Approximate values from a learned model for possibly hypothetical materials (not simulated directly)

[ML-r2SCAN+SOC] Sr3GeBr2 (Immm): r2SCAN band gap with spin-orbit coupling = 0.20 eV